Formula	Functional	Remark	Electron barrier from the first layer into the second [eV]
In0.75Al0.25As0.3125P0.125Sb0.5625/Zn0.3125Mg0.6875Te on GaSb(001)	ML-HSE06 + SOC	this method failed a lab check	1.03
In0.4375Al0.5625As0.625P0.375/GaAs0.5Sb0.5, coherently strained to (001)-oriented GaAs	ML-HSE06 + SOC	this method failed a lab check	-0.01
AlAs/ZnS0.3125Se0.5Te0.1875 on GaAs(110)	ML-HSE06 + SOC	this method failed a lab check	-0.16
In0.1875Al0.8125Sb/In0.8125Al0.1875As0.6875Sb0.3125 on GaSb(001)	ML-HSE06 + SOC	this method failed a lab check	-1.05
InAs/In0.3125Al0.6875As0.875P0.125 on InP(001)	ML-HSE06 + SOC	this method failed a lab check	0.99
Si0.5625Ge0.4375/Si0.5Ge0.375Sn0.125 on Si(001)	ML-HSE06 + SOC	this method failed a lab check	-0.06
GaAs0.1875Sb0.8125/In0.75Al0.25As0.3125P0.6875, coherently strained to (001)-oriented InAs	ML-HSE06 + SOC	this method failed a lab check	-0.06
Al0.1875Ga0.8125N/In0.0625Al0.625Ga0.3125N, coherently strained to (0001)-oriented GaN	ML-HSE06 + SOC	this method failed a lab check	0.31
Zn0.6875Mg0.3125S0.125Te0.875/In0.25Al0.75Sb, coherently strained to (001)-oriented In0.8125Al0.1875As	ML-HSE06 + SOC	this method failed a lab check	-0.09
GaAs0.9375Sb0.0625/Al0.75Ga0.25As0.5625Sb0.4375, coherently strained to (001)-oriented InP	ML-HSE06 + SOC	this method failed a lab check	0.76
In0.375Ga0.625As0.375Sb0.625/Al0.75Ga0.25Sb, coherently strained to (001)-oriented InAs	ML-HSE06 + SOC	this method failed a lab check	0.87
AlP/AlAs0.8125P0.1875, coherently strained to (001)-oriented AlAs0.0625P0.9375	ML-HSE06 + SOC	this method failed a lab check	0.11